Machine-learning estimates, not calculations

| formula | symmetry | system | theory | remark | result |
|---|---|---|---|---|---|
| w-AlN | - | silicon atom occupying a nitrogen lattice site neighboring interstitial vanadium | ML-estimated HSE | shallow levels aren't counted | ε(+5/+4) − E_v 0.17 eV |
| monoclinic HfO2 | P21/c | Y on Hf's site next to interstitial Fe | ML-predicted HSE | - | pairing energy (positive if bound) for Y(Hf)⁻¹ + Fe(i)⁻¹ → (Y(Hf)–Fe(i))⁻² 0.05 eV |
| 3C-SiC | F-43m | C on Si's site next to interstitial Co | estimated HSE | - | pairing energy (positive if bound) for C(Si)⁰ + Co(i)⁺¹ → (C(Si)–Co(i))⁺¹ 0.76 eV |
| alpha-Al2O3 | R-3c | Se on O's site next to Sn on Al's site | surrogate HSE | - | pairing energy (positive if bound) for Se(O)⁺² + Sn(Al)⁺¹ → (Se(O)–Sn(Al))⁺³ -0.69 eV |